ML-r2SCAN+rVV10 with HSE06 band edges gives triclinic HfZrO₄(001) [baddeleyite (001)] deposited on tetragonal CuInSe₂(101) a valence offset (film less substrate) of -2.9 eV.
ML-r2SCAN+rVV10 with HSE06 band edges gives P63/m Si3N4(10-10) on Pna21 ZnSiN2(100) a valence offset (film less substrate) of 0.3 eV.
ML-r2SCAN+rVV10 with HSE06 band edges gives wurtz-stannite Cu₂ZnSiS₄(110) deposited on orthorhombic YCuS₂(001) a valence offset (film less substrate) of 0.7 eV.
ML-r2SCAN+rVV10 with HSE06 band edges gives Pmn21 Cu2ZnSiS4(010) on C2/c BiVO4(010) a valence offset (film less substrate) of 2.0 eV.
ML-r2SCAN+rVV10 with HSE06 band edges gives Ama2 Sr2GeSe4(100) on Fm-3m SnF3(100) a valence offset (film less substrate) of 1.7 eV.
ML-r2SCAN+rVV10 with HSE06 band edges gives I-42d SiO2(001) on P42/mnm TiO2(110) a valence offset (film less substrate) of -1.1 eV.
ML-r2SCAN+rVV10 with HSE06 band edges predicts that R-3 ZnTiO3(10-14) on F-43m AlP(110) has a valence offset (film less substrate) of -2.5 eV.
ML-r2SCAN+rVV10 with HSE06 band edges gives tetragonal CdAs₂(100) deposited on rock-salt NiO(100) a valence offset (film less substrate) of 1.4 eV.
ML-r2SCAN+rVV10 with HSE06 band edges predicts that Ia-3 In2O3(100) on Cmcm DyCl3(001) (remark: 4f levels left out) has a valence offset (film less substrate) of 0.1 eV.
ML-r2SCAN+rVV10 with HSE06 band edges predicts that cubic BaF₂(110) deposited on half-Heusler DyNiSb(100) (remark: 4f levels left out) has a valence offset (film less substrate) of -6.7 eV.
ML-r2SCAN+rVV10 with HSE06 band edges predicts that tetragonal Ag₂BaGeS₄(001) deposited on monoclinic Al₂O₃(100) has a valence offset (film less substrate) of 2.5 eV.
ML-r2SCAN+rVV10 with HSE06 band edges predicts that rock-salt LiF(100) deposited on tetragonal CuInS₂(110) has a valence offset (film less substrate) of -4.8 eV.
ML-r2SCAN+rVV10 with HSE06 band edges gives orthorhombic InS(100) deposited on tetragonal PtS(101) a valence offset (film less substrate) of -1.0 eV.
ML-r2SCAN+rVV10 with HSE06 band edges gives cubic LiBr(110) deposited on tetragonal TmOI(001) (remark: 4f levels left out) a valence offset (film less substrate) of -0.5 eV.
ML-r2SCAN+rVV10 with HSE06 band edges gives F-43m SiGe(110) on Pnma Sb2S3(100) a valence offset (film less substrate) of 1.1 eV.
ML-r2SCAN+rVV10 with HSE06 band edges predicts that trigonal AlPO₄(0001) deposited on tetragonal CuAlS₂(101) has a valence offset (film less substrate) of -3.6 eV.
ML-r2SCAN+rVV10 with HSE06 band edges gives tetragonal NdOBr(001) deposited on tetragonal Bi₂OS₂(001) (remark: 4f levels left out) a valence offset (film less substrate) of -2.2 eV.
ML-r2SCAN+rVV10 with HSE06 band edges gives cubic CaTe(100) deposited on trigonal Mg₃Nb₆O₁₁(011̄2) a valence offset (film less substrate) of -0.7 eV.
ML-r2SCAN+rVV10 with HSE06 band edges gives cubic BaTe(100) deposited on rhombohedral Ba₃As₂O₈(0001) a valence offset (film less substrate) of 3.1 eV.
ML-r2SCAN+rVV10 with HSE06 band edges gives monoclinic AlWO₄(201̄) deposited on cubic MgAl₂O₄(111) a valence offset (film less substrate) of 0.0 eV.
ML-r2SCAN+rVV10 with HSE06 band edges gives hexagonal Si₃N₄(101̄0) deposited on cubic LaAlO₃(110) a valence offset (film less substrate) of 1.9 eV.
ML-r2SCAN+rVV10 with HSE06 band edges predicts that Fm-3m CaSe(100) on F-43m YNiSb(110) has a valence offset (film less substrate) of -2.1 eV.
ML-r2SCAN+rVV10 with HSE06 band edges gives cubic CaO(100) deposited on rhombohedral Y₆WO₁₂(011̄2) a valence offset (film less substrate) of 0.5 eV.
ML-r2SCAN+rVV10 with HSE06 band edges gives monoclinic Y₂SiO₅(101̄) deposited on tetragonal HgCdTe₂(001) [zincblende (100)] a valence offset (film less substrate) of -3.0 eV.
ML-r2SCAN+rVV10 with HSE06 band edges predicts that Pnma TcP3(100) on I-42d MgGeAs2(110) has a valence offset (film less substrate) of 0.0 eV.
ML-r2SCAN+rVV10 with HSE06 band edges gives orthorhombic SrHfO₃(010) deposited on cubic GaAs(110) a valence offset (film less substrate) of -2.8 eV.
ML-r2SCAN+rVV10 with HSE06 band edges predicts that trigonal BaMg₂As₂(0001) deposited on tetragonal CuAlSe₂(110) has a valence offset (film less substrate) of 0.2 eV.
ML-r2SCAN+rVV10 with HSE06 band edges gives scheelite CaWO₄(001) deposited on orthorhombic BaZnOS(110) a valence offset (film less substrate) of -3.2 eV.
ML-r2SCAN+rVV10 with HSE06 band edges predicts that cubic GaSb(100) deposited on rhombohedral RbNdSe₂(0001) (remark: 4f levels left out) has a valence offset (film less substrate) of -0.2 eV.
ML-r2SCAN+rVV10 with HSE06 band edges predicts that wurtz-stannite Cu₂ZnSiS₄(010) deposited on SnSe(100) (Pnma) has a valence offset (film less substrate) of -0.8 eV.
ML-r2SCAN+rVV10 with HSE06 band edges gives cubic ScN(100) deposited on rhombohedral LiRhO₂(0001) a valence offset (film less substrate) of 1.2 eV.
ML-r2SCAN+rVV10 with HSE06 band edges predicts that orthorhombic BaTiO₃(010) deposited on hexagonal perovskite Ba₅Nb₄O₁₅(0001) has a valence offset (film less substrate) of -0.1 eV.